## amorphous Fe90Y10 oxide
ML-r²SCAN with HSE06's shift results
remark: a learned potential made the glass; this method failed a lab check
predicted Tauc gap: 3.85 eV